These calculated values have been blurred a little, so none is exact.

Density functional theory with approximate r²SCAN+rVV10 puts the unrelaxed work of adhesion for 1L GaS contacted by ZrTe2 at 0.0 J/m2.
Approximate DFT (r2SCAN) | CoTl on amorphous Al2O3 (remark: a learned potential made the glass) | unrelaxed W_sep | 0.6 J/m2
The approximate r²SCAN+rVV10 number for the unrelaxed work of adhesion of 1L ZrNCl contacted by VTe2 is about 0.04 J/m2.
Q: What is the approximate DFT (r2SCAN) unrelaxed W_sep for a MoNi gate on ZrO2 (remark: a learned potential made the glass)? A: 2.43 J/m2.
Question: For a crystalline Hf gate on HfO2 (remark: a learned potential made the glass), what is the unrelaxed W_sep in approximate DFT (r2SCAN)? Answer: 4.3 J/m2.
The predicted unrelaxed work of adhesion for 1L MoSi2N4 contacted by PtTe, using approximate r²SCAN+rVV10, is 0.3 J/m2.
Here the unrelaxed W_sep for an Al gate on SiO2 (remark: a learned potential made the glass) is given by approximate DFT (r2SCAN) as about 0.4 J/m2.
Within the approximate DFT (r2SCAN) approximation, the unrelaxed W_sep for Co3Ti on amorphous SiO2 (remark: a learned potential made the glass) takes the value 1.97 J/m2.
Note on crystalline Ir3Cu on amorphous HfO2 with 2 O/nm² between them (remark: a learned potential made the glass): unrelaxed W_sep with approximate DFT (r2SCAN) is about 1.9 J/m2.
